Formula, Theory, Remark, Result
W(110) on OsB2(110) (ruthenium diboride structure), ML-r2SCAN+rVV10, this method failed a lab check, work of separation (WoS) 5.2 J m-2
crystalline HfWN2 on amorphous Al2O3 with 7 O/nm² between them, ML-DFT-r2SCAN, a learned potential made the glass, unrelaxed work of separation 3.9 J m-2